Estimates for ideal, clean interfaces

Crystal; Method; Remark; Work of interfacial separation [J m⁻²]
tetragonal Pd4S(001) on a cubic TaN(100) substrate; surrogate r2SCAN+rVV10; -; 2.9
monoclinic ZrSe3(001) on a tetragonal Ga2AsP(112) [zincblende (110)] substrate; surrogate r2SCAN+rVV10; -; 0.4
P6/mmm LaCu2(10-11) on I41/a SrAu2O4(100); surrogate r2SCAN+rVV10; this method failed a lab check: work of separation; 4.2
C2/m HgCdO2(100) on P42/ncm AuBr(001); surrogate r2SCAN+rVV10; -; 0.3